{"formula": "Sc2Ti", "sg": "C2/m, monoclinic", "xc": "ML-r²SCAN+rVV10", "incompressibility [GPa]": 67}
{"formula": "Sr3Bi2Te2S4", "sg": "R-3m, rhombohedral", "case": "point defect F_Te", "xc": "ML-HSE06 hybrid DFT", "remark": "further charges may be stable", "(+/0) thermodynamic transition level above the valence band edge [eV]": 1.33}
{"formula": "SrIr2As2", "sg": "P4/nmm", "xc": "ML-r2SCAN meta-GGA", "shear modulus of elasticity [GPa]": 52}
{"formula": "Cu3FeO4", "sg": "Pmn21, orthorhombic", "xc": "ML-r2SCAN meta-GGA", "shear modulus of elasticity [GPa]": 25.4}
{"formula": "S17Se12", "sg": "P1", "xc": "ML-r²SCAN+rVV10", "conduction-band effective mass [m_e]": 2.56}
{"formula": "a-Zn0.6Ti0.4O1.4 in contact with gallium nitride", "xc": "ML-r²SCAN with hybrid band edges", "remark": "a learned potential made the glass; this method failed a lab check", "conduction-edge offset (insulator minus the semiconductor) [eV]": 0.93}
{"formula": "zirconium silicate (110) on a dysprosium chloride (010) substrate, coincidence cell 2", "xc": "ML-r²SCAN+rVV10", "remark": "this method failed a lab check", "work of separation W_sep [J m⁻²]": 0.21}
{"formula": "a-Y0.6Ge0.4O1.7 in contact with gallium nitride", "xc": "ML-r²SCAN with hybrid band edges", "remark": "a learned potential made the glass; this method failed a lab check", "conduction-edge offset (insulator minus the semiconductor) [eV]": 1.40}